1. yttrium oxyfluoride (#129), N_O: ML-r2SCAN with HSE06 band edges (remark: further charges may be stable) charge-state transition level (0/-) referenced to the VBM 2.26 eV
2. AlFe5Se (#123), (102) slab: ML-RPBE adsorption energy of OH calculated with the RPBE functional -0.61 eV